# Predictions of a model fitted to DFT

* ordered Cd0.2Zn0.8S [P3m1, trigonal]: ML-r²SCAN isotopically pure average lattice thermal conductivity at 300 K (r2SCAN, BTE) 12 W/m-K